Machine-learning estimates, not calculations

- FeP2(010) on InP(110): estimated r2SCAN+rVV10 interface separation energy 1.1 J m⁻²
- Pm-3m ScAl3(111) on C2/m NiPS3(001): estimated r2SCAN+rVV10 (remark: this method failed a lab check: work of separation) interface separation energy 0.6 J m⁻²
- SrAu2O4(112) on hexagonal CdSe(10-10): estimated r2SCAN+rVV10 interface separation energy 1.1 J m⁻²
- P63/mmc Pt2Si3(10-10) on P4/mmm TiAl(001): estimated r2SCAN+rVV10 interface separation energy 4 J m⁻²
- Nb(110) on LiB3O5(100): estimated r2SCAN+rVV10 (remark: this method failed a lab check: work of separation) interface separation energy 1.1 J m⁻²
- Fm-3m NiSi2(110) on C2/m Nb2Se(100): estimated r2SCAN+rVV10 interface separation energy 2 J m⁻²
- GaO2H(100) on LiRhO2(10-14): estimated r2SCAN+rVV10 interface separation energy 1 J m⁻²
- bcc W(100) on LaTe(100): estimated r2SCAN+rVV10 interface separation energy 2.6 J m⁻²
- Tl(0001) on MgWO4(010) (wolframite structure): estimated r2SCAN+rVV10 (remark: this method failed a lab check: a work of adhesion's change between two substrates) work of interfacial separation per unit area 0.4 J m⁻²
- Zn(0001) on Ag2SO4(111): estimated r2SCAN+rVV10 (remark: this method failed a lab check: work of separation) interface separation energy 1 J m⁻²
- TaB(010) on KrF2(101): estimated r2SCAN+rVV10 (remark: this method failed a lab check: work of separation) interface separation energy 6.3 J m⁻²
- Fd-3m LiGa(111) on P63/mmc Na3P(0001): estimated r2SCAN+rVV10 (remark: this method failed a lab check: work of separation) interface separation energy 0.7 J m⁻²
- Nb3S4(10-10) on MnIr(112): estimated r2SCAN+rVV10 interface separation energy 2.2 J m⁻²
- LaGa2(0001) on Cu2GeTe3(101): estimated r2SCAN+rVV10 interface separation energy 2.2 J m⁻²
- I4/mcm Cr5B3(001) on P63/mcm Nb5N6(10-10): estimated r2SCAN+rVV10 interface separation energy 5 J m⁻²
- TaP(101) on Nb5Ge3(101): estimated r2SCAN+rVV10 interface separation energy 3.8 J m⁻²
- β-W(111) on NiSb(0001): estimated r2SCAN+rVV10 interface separation energy 5.4 J m⁻²
- Ti2AlC(0001) on ZrPtGe(001): estimated r2SCAN+rVV10 interface separation energy 4.5 J m⁻²
- ZrB12(111) on Li3Sb(111): estimated r2SCAN+rVV10 (remark: this method failed a lab check: work of separation) interface separation energy 1.9 J m⁻²
- Fm-3m Cs2PbCl6(110) on Ibam Ba2ZnBi2(010): estimated r2SCAN+rVV10 interface separation energy 1 J m⁻²
- Ta2C(0001) on Ac(111): estimated r2SCAN+rVV10 interface separation energy 2.9 J m⁻²
- YSi(001) on Hf(0001): estimated r2SCAN+rVV10 interface separation energy 2.8 J m⁻²
- Pm-3m PrMg(100) on Pm-3n Mo3Ge(100): estimated r2SCAN+rVV10 interface separation energy 3 J m⁻²
- Ir4Si5(001) on Er(0001): estimated r2SCAN+rVV10 interface separation energy 4.2 J m⁻²